{"formula": "MgAlBi₂", "sg": "I-42d, No. 122", "xc": "ML-HSE", "predicted band gap [eV]": 0.00}
{"formula": "Cs₂Pu₂CdSn₂Se₇", "sg": "Imm2, No. 44", "xc": "ML-G0W0 with spin-orbit coupling", "predicted band gap [eV]": 1.37}